Rough figures, taken from calculations and perturbed at random.

Method: approximate r2SCAN; property: interfacial segregation energy relative to bulk In₀.₅Al₀.₅As; structure: O_As at the In₀.₅Al₀.₅As/In₀.₅Ga₀.₅As(001) interface (impurity sheet density 1.44×10¹⁴ cm⁻²); value: about -0.01 eV.
For diffusion of the N_C-V_C complex in C (carbon) (Fd3̄m, no. 227, diamond-cubic, net charge 0, unpaired electrons: 1), the max. ETS over solute jumps expected from approximate r2SCAN is 4.3 eV.
In this work, the relative energy of the most stable configuration found at 3.85 Å separation (q = -2, closest pair set to zero) for Al on Si's site next to In on Si's site in diamond cubic Si (Fd-3m) at the approximate r2SCAN level is -0.44 eV.
Approximate r2SCAN three-dimensional diffusion barrier (upper limit) for Si migration by the vacancy mechanism in GaN (P63mc, wurtzite, on Ga's site, paired with a vacancy of Ga, charge -2): about 4.0 eV.
